Calculated results with some random noise added

| Crystal | Space group | Case | Method | Remark | Transition level above valence band (+1/0) [eV] |
|---|---|---|---|---|---|
| monoclinic HfO2 | P21/c | Sn at a Hf site beside Mg substituting for Hf | approximate HSE06 | the host may rearrange around Mg_Hf–Sn_Hf(+1); a lower state of Mg_Hf–Sn_Hf(+1) may be missing | 0.46 |